SrGe2Br6 in P-31m | ML-HSE06+D3 | predicted band gap 3.50 eV
TiPd(BO3)2 in R-3, rhombohedral | ML-HSE | predicted band gap 3.07 eV
Ca2HgZn2S5 in I-4m2, tetragonal | ML-DD-r2SCANH with spin-orbit coupling | predicted band gap 2.90 eV
Sr2Ta2O7 in Cmcm | ML-G0W0 with spin-orbit coupling | predicted band gap 4.97 eV
BiSc(BO3)2 in R-3, rhombohedral | ML-HSE | predicted band gap 5.17 eV
MnZrTe3 in R-3 | ML-HSE | predicted band gap 0.65 eV
PaGeI4Br11 in Pnma, orthorhombic | ML-HSE | predicted band gap 2.29 eV
MnCuF6 in C2, monoclinic | ML-HSE | predicted band gap 3.11 eV
Hf3WN6 in Pcca, orthorhombic | ML-HSE | predicted band gap 1.87 eV
CH4LiO3W in P21/c, monoclinic | ML-HSE | predicted band gap 3.63 eV
Ca7Ag(O2)8 in P6/mmm, hexagonal | ML-HSE | predicted band gap 0.42 eV
BaCaZnC3O9 in P1, triclinic | ML-DD-r2SCANH | predicted band gap 8.47 eV